Surrogate-model predictions

compound  space group  case  theory  result
monoclinic ZnGaInO4  P2/m  Mn interstitial adjacent to Be incorporated on the In sublattice, ordered mixed crystal  ML-predicted HSE06  E_b for (Be_In-Mn_i)³⁺ from Be_In⁰ + Mn_i³⁺ (isolated defects minus complex) 2.56 eV
2H-WSe2  -  C incorporated on the Se sublattice adjacent to Be incorporated on the W sublattice  ML-predicted HSE06  E_b for (Be_W-C_Se)⁻ from Be_W⁻ + C_Se⁰ (isolated defects minus complex) 0.43 eV
monoclinic ZrO2  P21/c  Y on Zr's site next to Zr on O's site  ML-estimated HSE06  E_b for (Y_Zr-Zr_O)³⁻ from Y_Zr⁻ + Zr_O²⁻ (isolated defects minus complex) -0.1 eV
alpha-quartz GeO2  P3_121  Ni interstitial adjacent to P incorporated on the Ge sublattice  ML-predicted HSE06  E_b for (P_Ge-Ni_i)⁺ from P_Ge⁺ + Ni_i⁰ (isolated defects minus complex) 0.14 eV
monoclinic Ga2O3  -  C interstitial adjacent to Al incorporated on the Ga sublattice  ML-predicted HSE06  E_b for (Al_Ga-C_i)⁺ from Al_Ga⁰ + C_i⁺ (isolated defects minus complex) -0.02 eV
tetragonal rutile SnO2  -  Fe interstitial adjacent to Cl incorporated on the O sublattice  ML-estimated HSE06  E_b for (Cl_O-Fe_i)⁴⁺ from Cl_O⁺ + Fe_i³⁺ (isolated defects minus complex) -1.28 eV
InP  -  Y incorporated on the In sublattice adjacent to Ti incorporated on the In sublattice  ML-predicted HSE06  E_b for (Ti_In-Y_In)⁺ from Ti_In⁺ + Y_In⁰ (isolated defects minus complex) 0.05 eV
GaN  -  F interstitial adjacent to Y incorporated on the Ga sublattice  ML-estimated HSE06  E_b for (Y_Ga-F_i)⁻ from Y_Ga⁰ + F_i⁻ (isolated defects minus complex) 0.76 eV
cubic Y2O3  Ia-3  H interstitial adjacent to Mg incorporated on the Y sublattice  ML-predicted HSE06  E_b for neutral pair from neutral constituents (isolated defects minus complex) 4.93 eV
β-Si3N4  P63/m  Ga on N's site next to interstitial H  estimated HSE06  E_b for Fermi energy at the conduction band edge (isolated defects minus complex) -0.44 eV
tetragonal HfSiO4  I4_1/amd  As incorporated on the Hf sublattice adjacent to Al incorporated on the Hf sublattice  ML-HSE06  E_b for (Al_Hf-As_Hf)⁺ from Al_Hf⁰ + As_Hf⁺ (isolated defects minus complex) 0.26 eV
4H-SiC  P6_3mc  N incorporated on the Si sublattice adjacent to Cl incorporated on the C sublattice  ML-HSE06  E_b for Fermi energy at the conduction band edge (isolated defects minus complex) 2.74 eV
C  Fd-3m  Ge on C's site next to interstitial Ni  estimated HSE06  E_b for (Ge_C-Ni_i)⁻ from Ge_C⁰ + Ni_i⁻ (isolated defects minus complex) 0.63 eV
MgO  -  Ti incorporated on the Mg sublattice adjacent to Ag incorporated on the Mg sublattice  surrogate HSE06  E_b for (Ag_Mg-Ti_Mg)⁺ from Ag_Mg⁻ + Ti_Mg²⁺ (isolated defects minus complex) 1.06 eV
HfZrO4  Pc  Cd on Zr's site next to a vacancy of Zr, an ordered alloy  ML-predicted HSE06  E_b for Fermi level at the host's own trapped hole's level (isolated defects minus complex) 1.02 eV
CdTe  -  H interstitial adjacent to Br incorporated on the Te sublattice  estimated HSE06  E_b for (Br_Te-H_i)²⁺ from Br_Te⁺ + H_i⁺ (isolated defects minus complex) -0.04 eV
GaAs  -  H interstitial adjacent to a Be interstitial  ML-estimated HSE06  E_b for Fermi energy at mid-gap (isolated defects minus complex) 1.38 eV
rhombohedral perovskite AlLaO3  -  Mn incorporated on the Al sublattice adjacent to Li incorporated on the Al sublattice  ML-predicted HSE06  E_b for neutral pair from neutral constituents (isolated defects minus complex) 1.73 eV
CuAu-type In0.5Ga0.5As  -  vacancy on the As sublattice adjacent to P incorporated on the Ga sublattice, ordered mixed crystal  ML-predicted HSE06  E_b for (P_Ga-V_As)⁺ from P_Ga⁰ + V_As⁺ (isolated defects minus complex) 0.75 eV
ZnO  -  Nb incorporated on the Zn sublattice adjacent to Ga incorporated on the Zn sublattice  ML-predicted HSE06  E_b for (Ga_Zn-Nb_Zn)⁴⁺ from Ga_Zn⁺ + Nb_Zn³⁺ (isolated defects minus complex) -1.26 eV
fluorite CaF2  -  Se incorporated on the F sublattice adjacent to Se incorporated on the F sublattice  surrogate HSE06  E_b for (Se_F-Se_F)⁴⁺ from Se_F²⁺ + Se_F²⁺ (isolated defects minus complex) 1.14 eV
θ-Al2O3  -  Zr incorporated on the Al sublattice adjacent to Mg incorporated on the Al sublattice  ML-predicted HSE06  E_b for (Mg_Al-Zr_Al)²⁻ from Mg_Al⁻ + Zr_Al⁻ (isolated defects minus complex) -0.28 eV
bixbyite In2O3  Ia-3  Na incorporated on the In sublattice adjacent to F incorporated on the O sublattice  estimated HSE06  E_b for Fermi energy at the conduction band edge (isolated defects minus complex) 1.35 eV
zincblende Si0.5Ge0.5  -  Be interstitial adjacent to N incorporated on the Ge sublattice, ordered mixed crystal  ML-estimated HSE06  E_b for Fermi energy at the valence band edge (isolated defects minus complex) 0.98 eV